Machine-learning estimates, not calculations

| Crystal | Space group | System | Method | Result |
|---|---|---|---|---|
| zircon-type HfSiO$_4$ | - | O–Ni complex (O$_{\mathrm{i}}$–Ni$_{\mathrm{i}}$) | estimated DFT-HSE06 | E$_b$ for (Ni$_{\mathrm{i}}$–O$_{\mathrm{i}}$)$^{••}$ from Ni$_{\mathrm{i}}^{••}$ + O$_{\mathrm{i}}^{×}$ (positive if bound) 0.64 eV |
| β-Si3N4 | P63/m | Si on N's site next to interstitial vanadium (V, which isn't a vacancy) | surrogate DFT-HSE06 | E$_b$ for neutral pair from neutral constituents (positive if bound) 3.08 eV |
| wurtzite BeO | P6$_3$mc | F–Ga complex (F$_{\mathrm{i}}$–Ga$_{\mathrm{Be}}$) | ML-estimated DFT-HSE06 | E$_b$ for (Ga$_{\mathrm{Be}}$–F$_{\mathrm{i}}$)$^{••}$ from Ga$_{\mathrm{Be}}^{•}$ + F$_{\mathrm{i}}^{•}$ (positive if bound) -0.82 eV |
| 2H-MoS$_2$ | - | Li–Br complex (Li$_{\mathrm{i}}$–Br$_{\mathrm{S}}$) | ML-predicted DFT-HSE06 | E$_b$ for neutral pair from neutral constituents (positive if bound) -0.46 eV |
| ceria (CeO2) | Fm-3m | Sn on Ce's site next to interstitial K | estimated DFT-HSE06 | E$_b$ for (Sn$_{\mathrm{Ce}}$–K$_{\mathrm{i}}$)$^{•}$ from Sn$_{\mathrm{Ce}}^{×}$ + K$_{\mathrm{i}}^{•}$ (positive if bound) 0.41 eV |
| GaN | - | Ni–Ni complex (Ni$_{\mathrm{i}}$–Ni$_{\mathrm{Ga}}$) | surrogate DFT-HSE06 | E$_b$ for Fermi level in the middle of the gap (positive if bound) 1.05 eV |
| wurtzite AlN | P63mc | C on Al's site next to interstitial O | estimated DFT-HSE06 | E$_b$ for (C$_{\mathrm{Al}}$–O$_{\mathrm{i}}$)$^{•}$ from C$_{\mathrm{Al}}^{•}$ + O$_{\mathrm{i}}^{×}$ (positive if bound) 1.49 eV |
| InP | - | S–Ga complex (S$_{\mathrm{P}}$–Ga$_{\mathrm{P}}$) | ML-DFT-HSE06 | E$_b$ for (Ga$_{\mathrm{P}}$–S$_{\mathrm{P}}$)$^{×}$ from Ga$_{\mathrm{P}}$′ + S$_{\mathrm{P}}^{•}$ (positive if bound) 0.36 eV |
| HfZrO$_4$ | Pc | Hf–vacancy complex (Hf$_{\mathrm{i}}$–Vac$_{\mathrm{O}}$), long-range-ordered alloy | ML-estimated DFT-HSE06 | E$_b$ for (Vac$_{\mathrm{O}}$–Hf$_{\mathrm{i}}$)′′ from Vac$_{\mathrm{O}}$′ + Hf$_{\mathrm{i}}$′ (positive if bound) 1.85 eV |
| α-quartz SiO$_2$ | P3$_2$21 | Y–P complex (Y$_{\mathrm{Si}}$–P$_{\mathrm{Si}}$) | ML-predicted DFT-HSE06 | E$_b$ for (P$_{\mathrm{Si}}$–Y$_{\mathrm{Si}}$)$^{••}$ from P$_{\mathrm{Si}}^{•}$ + Y$_{\mathrm{Si}}^{•}$ (positive if bound) 0.11 eV |
| GaP | - | Li–Be complex (Li$_{\mathrm{Ga}}$–Be$_{\mathrm{Ga}}$) | surrogate DFT-HSE06 | E$_b$ for Fermi level in the middle of the gap (positive if bound) -0.7 eV |
| ZrSiO4 | I41/amd | vacancy of Si next to a vacancy of Zr | estimated DFT-HSE06 | E$_b$ for (Vac$_{\mathrm{Si}}$–Vac$_{\mathrm{Zr}}$)$^{×}$ from Vac$_{\mathrm{Si}}^{×}$ + Vac$_{\mathrm{Zr}}^{×}$ (positive if bound) 1.8 eV |
| sinoite (Si$_2$N$_2$O) | - | Cl–C complex (Cl$_{\mathrm{O}}$–C$_{\mathrm{N}}$) | ML-predicted DFT-HSE06 | E$_b$ for (C$_{\mathrm{N}}$–Cl$_{\mathrm{O}}$)$^{•}$ from C$_{\mathrm{N}}^{×}$ + Cl$_{\mathrm{O}}^{•}$ (positive if bound) 0.1 eV |
| o-HfO$_2$ | Pca2$_1$ | Te–In complex (Te$_{\mathrm{O}}$–In$_{\mathrm{Hf}}$) | ML-estimated DFT-HSE06 | E$_b$ for neutral pair from neutral constituents (positive if bound) 1.86 eV |
| h-BN | P6$_3$/mmc | Fe–vacancy complex (Fe$_{\mathrm{i}}$–Vac$_{\mathrm{N}}$) | ML-DFT-HSE06 | E$_b$ for Fermi level in the middle of the gap (positive if bound) 2.12 eV |
| 2H-WS$_2$ | P6$_3$/mmc | Si–C complex (Si$_{\mathrm{W}}$–C$_{\mathrm{S}}$) | surrogate DFT-HSE06 | E$_b$ for (C$_{\mathrm{S}}$–Si$_{\mathrm{W}}$)′′ from C$_{\mathrm{S}}$′ + Si$_{\mathrm{W}}$′ (positive if bound) 0.12 eV |
| cubic Y$_2$O$_3$ | Ia$\bar{3}$ | vanadium interstitial paired with the F interstitial | ML-estimated DFT-HSE06 | E$_b$ for (F$_{\mathrm{i}}$–vanadium$_{\mathrm{i}}$)′ from F$_{\mathrm{i}}$′ + vanadium$_{\mathrm{i}}^{×}$ (positive if bound) 0.23 eV |
| InGaZnO$_4$ | P2/m | La–Ag complex (La$_{\mathrm{In}}$–Ag$_{\mathrm{Ga}}$), long-range-ordered alloy | surrogate DFT-HSE06 | E$_b$ for (Ag$_{\mathrm{Ga}}$–La$_{\mathrm{In}}$)′ from Ag$_{\mathrm{Ga}}$′ + La$_{\mathrm{In}}^{×}$ (positive if bound) 0.14 eV |
| baddeleyite (ZrO$_2$) | - | O–Sn complex (O$_{\mathrm{i}}$–Sn$_{\mathrm{Zr}}$) | ML-DFT-HSE06 | E$_b$ for (Sn$_{\mathrm{Zr}}$–O$_{\mathrm{i}}$)$^{••}$ from Sn$_{\mathrm{Zr}}^{×}$ + O$_{\mathrm{i}}^{••}$ (positive if bound) 0.13 eV |
| Ge | - | H–W complex (H$_{\mathrm{i}}$–W$_{\mathrm{Ge}}$) | estimated DFT-HSE06 | E$_b$ for Fermi level at the valence band maximum (positive if bound) 0.69 eV |
| ZnO | - | C–C complex (C$_{\mathrm{O}}$–C$_{\mathrm{O}}$) | ML-estimated DFT-HSE06 | E$_b$ for Fermi level in the middle of the gap (positive if bound) 2.21 eV |
| zinc-blende SiC | - | Ga–Ga complex (Ga$_{\mathrm{Si}}$–Ga$_{\mathrm{C}}$) | ML-predicted DFT-HSE06 | E$_b$ for (Ga$_{\mathrm{C}}$–Ga$_{\mathrm{Si}}$)′ from Ga$_{\mathrm{C}}^{×}$ + Ga$_{\mathrm{Si}}$′ (positive if bound) 0.23 eV |
| rutile SnO2 | P42/mnm | C on O's site next to Ca on Sn's site | ML-DFT-HSE06 | E$_b$ for (C$_{\mathrm{O}}$–Ca$_{\mathrm{Sn}}$)$^{••••}$ from C$_{\mathrm{O}}^{••••••}$ + Ca$_{\mathrm{Sn}}$′′ (positive if bound) 5.22 eV |
| zinc-blende ZnSe | F-43m | Ti on Zn's site next to Y on Zn's site | estimated DFT-HSE06 | E$_b$ for (Ti$_{\mathrm{Zn}}$–Y$_{\mathrm{Zn}}$)$^{•}$ from Ti$_{\mathrm{Zn}}^{×}$ + Y$_{\mathrm{Zn}}^{•}$ (positive if bound) 0.16 eV |
| monoclinic Ga$_2$O$_3$ | - | Li–vacancy complex (Li$_{\mathrm{i}}$–Vac$_{\mathrm{O}}$) | surrogate DFT-HSE06 | E$_b$ for neutral pair from neutral constituents (positive if bound) 0.17 eV |
| C-type Sc$_2$O$_3$ | - | Ta–Sr complex (Ta$_{\mathrm{Sc}}$–Sr$_{\mathrm{Sc}}$) | ML-predicted DFT-HSE06 | E$_b$ for (Sr$_{\mathrm{Sc}}$–Ta$_{\mathrm{Sc}}$)′′ from Sr$_{\mathrm{Sc}}$′ + Ta$_{\mathrm{Sc}}$′ (positive if bound) 0 eV |
| fluorite CaF$_2$ | - | H–S complex (H$_{\mathrm{i}}$–S$_{\mathrm{F}}$) | ML-predicted DFT-HSE06 | E$_b$ for (S$_{\mathrm{F}}$–H$_{\mathrm{i}}$)$^{•}$ from S$_{\mathrm{F}}^{×}$ + H$_{\mathrm{i}}^{•}$ (positive if bound) 1.26 eV |
| cubic BAs | - | Li–vacancy complex (Li$_{\mathrm{i}}$–Vac$_{\mathrm{As}}$) | ML-estimated DFT-HSE06 | E$_b$ for neutral pair from neutral constituents (positive if bound) 2.46 eV |
| CuAu-I ordered InGaAs2 | P-4m2 | Sb on In's site next to Y on Ga's site, an ordered alloy | ML-DFT-HSE06 | E$_b$ for (Sb$_{\mathrm{In}}$–Y$_{\mathrm{Ga}}$)$^{••}$ from Sb$_{\mathrm{In}}^{••}$ + Y$_{\mathrm{Ga}}^{×}$ (positive if bound) 0.05 eV |
| alpha-quartz GeO2 | P3121 | P on O's site next to Se on O's site | ML-estimated DFT-HSE06 | E$_b$ for (P$_{\mathrm{O}}$–Se$_{\mathrm{O}}$)$^{•••}$ from P$_{\mathrm{O}}^{••}$ + Se$_{\mathrm{O}}^{•}$ (positive if bound) 1.58 eV |
| CdTe | - | Ge–Be complex (Ge$_{\mathrm{Cd}}$–Be$_{\mathrm{Cd}}$) | estimated DFT-HSE06 | E$_b$ for (Be$_{\mathrm{Cd}}$–Ge$_{\mathrm{Cd}}$)$^{••}$ from Be$_{\mathrm{Cd}}^{×}$ + Ge$_{\mathrm{Cd}}^{••}$ (positive if bound) 0.07 eV |
| Si | - | Zn–Mg complex (Zn$_{\mathrm{Si}}$–Mg$_{\mathrm{Si}}$) | ML-DFT-HSE06 | E$_b$ for (Mg$_{\mathrm{Si}}$–Zn$_{\mathrm{Si}}$)′′ from Mg$_{\mathrm{Si}}$′ + Zn$_{\mathrm{Si}}$′ (positive if bound) 1.34 eV |